Surrogate-model predictions

A Mg dopant on a Zn site complexed with a Sr dopant on a Zn site in GaInO₄Zn [P2/m, #10] (atomically ordered alloy) was studied in ML-predicted HSE06 hybrid DFT, where its E_bind for neutral pair from neutral constituents (positive means attraction) equals 0.04 eV. Within ML-predicted HSE06 hybrid DFT, Mn in an interstitial position complexed with O in an interstitial position in β-N₄Si₃ [P6₃/m, #176] is found to have an E_bind for EF = Ev + Eg/2 (positive means attraction) of 2.31 eV. A La dopant on a Ga site complexed with C in an interstitial position in cubic AsGa was studied in ML-HSE06 hybrid DFT, where its E_bind for neutral pair from neutral constituents (positive means attraction) equals 0.43 eV. A C dopant on an O site complexed with a La dopant on a Ti site in rutile (O₂Ti) was studied in ML-predicted HSE06 hybrid DFT, where its E_bind for C_O⁶⁺ + La_Ti¹⁻ -> (C_O-La_Ti)⁵⁺ (positive means attraction) equals 0.75 eV. Within ML-HSE06 hybrid DFT, Cu on Hf's site next to Ta on Hf's site in monoclinic HfO2 [P21/c] is found to have an E_bind for neutral pair from neutral constituents (positive means attraction) of 4.06 eV. An As dopant on an Al site complexed with Na in an interstitial position in α-Al₂O₃ [R-3c, #167] was studied in surrogate HSE06 hybrid DFT, where its E_bind for As_Al²⁻ + Naᵢ¹⁺ -> (As_Al-Naᵢ)¹⁻ (positive means attraction) equals 1.5 eV. A Bi dopant on a Si site complexed with a vanadium dopant on a Si site in 4H-CSi was studied in ML-HSE06 hybrid DFT, where its E_bind for p-type limit, EF = Ev (positive means attraction) equals -0.23 eV. Within surrogate HSE06 hybrid DFT, a Sr dopant on a Hf site complexed with an O vacancy in zircon-type HfO₄Si is found to have an E_bind for Sr_Hf²⁻ + V_O¹⁻ -> (Sr_Hf-V_O)³⁻ (positive means attraction) of -0.31 eV. Within estimated HSE06 hybrid DFT, a C dopant on an O site complexed with a Mg dopant on a Zn site in wurtzite OZn is found to have an E_bind for C_O⁰ + Mg_Zn⁰ -> (C_O-Mg_Zn)⁰ (positive means attraction) of -0.35 eV. Cu in an interstitial position complexed with a native N interstitial in wurtzite GaN was studied in surrogate HSE06 hybrid DFT, where its E_bind for Cuᵢ²⁺ + Nᵢ¹⁺ -> (Cuᵢ-Nᵢ)³⁺ (positive means attraction) equals -0.67 eV. A substitutional O impurity complexed with a substitutional vanadium impurity in C [Fd-3m, #227] was studied in ML-predicted HSE06 hybrid DFT, where its E_bind for O_C⁰ + vanadium_C¹⁺ -> (O_C-vanadium_C)¹⁺ (positive means attraction) equals 3.79 eV. Within ML-estimated HSE06 hybrid DFT, a Ga dopant on an O site complexed with Fe in an interstitial position in baddeleyite (O₂Zr) is found to have an E_bind for Fermi level at the host's own trapped hole's level (positive means attraction) of -1.86 eV. A Be dopant on a Si site complexed with a S dopant on an O site in α-quartz O₂Si [P3₂21, #154] was studied in ML-HSE06 hybrid DFT, where its E_bind for Be_Si¹⁻ + S_O⁰ -> (Be_Si-S_O)¹⁻ (positive means attraction) equals 2.33 eV.